# Values estimated by a neural network for possibly hypothetical materials (not calculations)

Calculations on CaGaSb₄Mo₅Au₄ (C2/m) with ML-r2SCAN meta-GGA yield a saturation magnetisation μ_0M_s of 0.013 T.